Compound & Space group & Case & Method & Remark & Result \\
\hline
Fm-3m Fe3Si(110) on Fm-3m SrS(100) & - & - & ML-r²SCAN+rVV10 with HSE06 band edges & this method failed a lab check & n-type Schottky barrier 0.78 eV \\
IrO2(101) [P4_2/mnm]/P(010) [Cmce] interface & - & - & ML-r²SCAN+rVV10 with HSE06 band edges & this method failed a lab check & n-type Schottky barrier 0.21 eV \\
Cr2O8PdSr & P-3 & - & ML-r2SCAN & - & electron effective mass m* 4.8 m₀ \\
K4HfO4 & P-1 & (011) surface & an ML model of the study of adsorption in HSE06 (starting from r²SCAN's structures) & - & fluorine adsorption energy calculated with the HSE06 hybrid functional 0.22 eV \\
GeS4V2 & R-3m & - & ML-r²SCANh & - & estimated band gap 0.71 eV \\
NbN(100) contact to GeSe monolayer & - & - & ML-r²SCAN+rVV10 with HSE06 band edges & this method failed a lab check & n-type Schottky barrier 0.46 eV \\
H4K2Pt & P4/mmm & Vac_K defect & ML-r²SCAN with HSE06 band edges & further charges may be stable & (0/+) donor level above the valence band 0.90 eV \\
ZnN2O6 & C2/m & Zn migration by the vacancy mechanism, charge: 2, path: the easiest & ML-HSE06 on a learned potential's paths & - & activation barrier for hopping 1.07 eV \\
Co2Cu(051) & Immm & - & ML-r2SCAN & - & work function 4.72 eV \\
amorphous silicon boron titanium oxynitride (B/(Si+B+Ti) = 0.24, Ti/(Si+B+Ti) = 0.15, N/(N+O) = 0.84) & - & - & ML-r²SCAN+rVV10 & a learned potential made the glass & modulus of elasticity 186 GPa \\
CsSe4TlY2(110) & Cmcm & from the bulk band edges & ML-r²SCAN+rVV10 & - & IP 4.24 eV \\
Ca2N on Si(001), with segregated Sr & - & - & ML-r²SCAN with HSE06 band edges & this method failed a lab check & n-type Schottky barrier 0.40 eV \\
amorphous hafnium lutetium oxynitride (Lu/(Hf+Lu) = 0.28, N/(N+O) = 0.34) & - & - & ML-r2SCAN & a learned potential made the glass & static relative permittivity εr 21.5 \\
CuLa3O5 & Pnma & - & ML-HSE06 & - & static εr 20.0 \\
B12CuLiSi2 & Pc & - & ML-r2SCAN & - & static εr 14.2 \\
Co3Ni8O32P8Pb & P1 & - & ML-r²SCAN+U & - & modulus of rigidity 51 GPa \\